Estimates from a network trained on simulations for real and hypothetical materials:

Task: estimate the ML-HSE06 + spin-orbit coupling result for the Ga0.5625In0.4375As/In0.375Al0.5Ga0.125As interface, (001) orientation, at the in-plane lattice constant of In0.25Al0.75P (remark: this method failed a lab check).
Answer: electron barrier from In0.4375Ga0.5625As into In0.375Al0.5Ga0.125As 0.40 eV

Q: What does ML-r2SCAN+rVV10 give for AlScCa2Te5 (space group Cmc21, #36)?
A: The effective mass of holes is 0.70 m₀.

Q: What does ML-r²SCAN give for Sm4PdTe8 (space group P-3m1, #164) (remark: 4f levels left out)?
A: The predicted energy band gap is 0.00 eV.

Task: estimate the ML-r2SCAN+U result for ZrSm2PbO7 (space group Pmm2, #25).
Answer: E_f -3.11 eV/atom